Estimates, from a fitted model

Table. ML-estimated Debye temperature [K].
CsMgBi is 158
Na₀.₀₂Li₂.₉₈NdSb₂ is 296
Nb7Fe3O8 (P6/mmm) is 481
Ca₂Li₃O₆Sb is 554
Ba₂FeOsO₆ is 391
InCoTe is 265
Cd2SnSe4 is 175
SrTaGa is 216
CsZnH3 (Pm-3m) is 209
AlKTl3 is 126
AuPrGa is 221
Fe₂.₆₂₈Ge₁.₀₂Te₂Pd₀.₂₉₂ is 212
Cd₀.₉₄Mg₀.₀₆Se is 183
Bi₁.₉PtPb₀.₁ is 176
In₄B₃Ir₇ is 248
SePt₂ (#227) is 216
Nb2SbB is 416
Hf5Al4 is 326
MnSn is 295
Pb₄Pd is 130
Ba₂YBi₂Se₂O₄ is 230
BaCu₃Ru₄O₁₂ (#204) is 475
ScAgNi4 is 375
EuSi₂Cu₄ is 317